Surrogate-model predictions

When the Te$_\text{As}$–I$_\text{As}$ center in GaAs (gallium arsenide) is calculated with estimated HSE06 (remark: shallow levels aren't counted), the E(3+/+) - E$_{VBM}$ is 0.99 eV.

When the Si$_\text{C}$–Au$_\text{Si}$ center in 4H-silicon carbide is calculated with ML-estimated HSE06 (remark: shallow levels aren't counted), the E(0/−) - E$_{VBM}$ is 1.17 eV.

We ran ML-HSE06 on the Co$_\text{i}$–In$_\text{Hf}$ center in baddeleyite-type hafnium oxide and found that its pairing energy (In$_\text{Hf}$[−] + Co$_\text{i}$[+] → (In$_\text{Hf}$-Co$_\text{i}$)[0], isolated defects minus complex) is 0.47 eV.

We ran ML-predicted HSE06 on Zn on O's site next to interstitial K in wurtzite ZnO [P63mc] and found that its pairing energy (Zn$_\text{O}$[+] + K$_\text{i}$[+] → (Zn$_\text{O}$-K$_\text{i}$)[2+], isolated defects minus complex) is -0.15 eV.

We ran ML-estimated HSE06 on vacancy-mediated carbon diffusion on the phosphorus sublattice in InP (indium phosphide) (net charge 0) and found that its migration barrier is 2.29 eV.

We ran ML-estimated HSE06 on the N$_\text{i}$–Te$_\text{O}$ center in theta-alumina and found that its pairing energy (Te$_\text{O}$[3+] + N$_\text{i}$[2+] → (Te$_\text{O}$-N$_\text{i}$)[5+], isolated defects minus complex) is -0.63 eV.

When the La$_\text{Zr}$–Ba$_\text{Zr}$ center in baddeleyite (zirconia) is calculated with ML-HSE06 (remark: shallow levels aren't counted), the E(0/−) - E$_{VBM}$ is 0.89 eV.

We ran ML-estimated HSE06 on Pd on Si's site next to interstitial Cl in diamond cubic Si [Fd-3m] and found that its pairing energy (Pd$_\text{Si}$[−] + Cl$_\text{i}$[0] → (Pd$_\text{Si}$-Cl$_\text{i}$)[−], isolated defects minus complex) is 1.34 eV.

When Be on Zn's site next to a vacancy of Ga in InGaZnO4 [P2/m] (an ordered alloy) is calculated with ML-predicted HSE06 (remark: shallow levels aren't counted), the E$_{CBM}$ - E(0/2−) is 1.34 eV.

When Ga on O's site next to Ge on Mg's site in MgO [Fm-3m] is calculated with ML-HSE06, the pairing energy (Ga$_\text{O}$[+] + Ge$_\text{Mg}$[2+] → (Ga$_\text{O}$-Ge$_\text{Mg}$)[3+], isolated defects minus complex) is 0.48 eV.

We ran ML-predicted HSE06 on Ge on Zn's site next to interstitial Cl in ZnTe [F-43m] and found that its pairing energy (Ge$_\text{Zn}$[2+] + Cl$_\text{i}$[−] → (Ge$_\text{Zn}$-Cl$_\text{i}$)[+], isolated defects minus complex) is 0.9 eV.

When B on N's site next to Ga on B's site in h-BN [P63/mmc] is calculated with ML-HSE06 (remark: shallow levels aren't counted), the E(+/0) - E$_{VBM}$ is 1.61 eV.